At the ML-r2SCAN+rVV10 with HSE06 band edges level, W (110) [Im-3m]/SnNb2O6 (100) [C2/c] (remark: this method failed a lab check) shows a φ_Bn of 0.56 eV.
According to ML-r2SCAN+rVV10 with HSE06 band edges, WSi2 (110) [I4/mmm]/CsBr (110) [Pm-3m] (remark: this method failed a lab check) has a φ_Bn of 2.26 eV.